{"compound": "MnSnSe2O6", "space_group": "P-6", "method": "ML-r²SCAN+rVV10", "G-modulus [GPa]": 22.8}